| Compound | Space group | System | Theory | Remark | Result |
|---|---|---|---|---|---|
| Ba₄NaAs₃ | P4/mmm, No. 123 | (001) surface plane | ML-DFT-r2SCAN | - | ionization potential 2.54 eV |
| ZrCoKS₃ | Pc, No. 7 | (010) surface plane | ML-DFT-r2SCAN | - | ionization potential 3.28 eV |
| Ge₉Te₂Au₃Se₁₃ | R-3m, No. 166 | - | ML-r²SCAN+rVV10 | without LO-TO splitting | top zone-centre optical mode 238 cm⁻¹ |
| NpSi₄Pt | Cmcm, No. 63 | - | ML-DFT-r2SCAN | - | estimated VBM–CBM gap 0.00 eV |
| Bi₃LaSr₃ | P2₁/c, No. 14 | (001) surface plane, from the bulk band edges | ML-r²SCAN+rVV10 | - | ionization potential 3.18 eV |
| antifluorite Na₂Te (110)/InSe (0001) [P-6m2] heterointerface | - | - | ML-r²SCAN+rVV10 with HSE06 band edges | - | valence band offset E_v(Na₂Te) − E_v(InSe) 0.43 eV |
| Pd₃Pb/AlAs (001) stack | - | - | ML-DFT-r2SCAN | - | interfacial energy 0.29 J m-2 |
| YCa₂Sr₆O₉ | P-31m, No. 162 | (11-22) surface plane | ML-DFT-r2SCAN | - | vacuum work function 2.93 eV |
| Sr₀.₅Pb₀.₅SnO₃/KTa₀.₅Nb₀.₅O₃ heterojunction grown on PrScO₃(001) | - | - | an ML model of a dielectric-dependent hybrid + SOC | this method failed a lab check | valence band offset E_v(Sr₀.₅Pb₀.₅SnO₃) − E_v(KTa₀.₅Nb₀.₅O₃) 0.43 eV |
| Mn2GaPaO6 | R3 | - | ML-DFT-r2SCAN | - | formation energy per atom -2.61 eV/atom |
| V₂Mn₂SrO₈ | I4₁/acd, No. 142 | - | ML-r²SCAN+U | - | estimated VBM–CBM gap 2.44 eV |
| PdSn₃/CdS (0001) stack | - | - | ML-r²SCAN with HSE06 band edges | this method failed a lab check | n-type barrier height 0.26 eV |